According to ML-DFT (r2SCAN), FePtGa₂ (space group P4/mmm) has a spin polarisation of current of 35 %.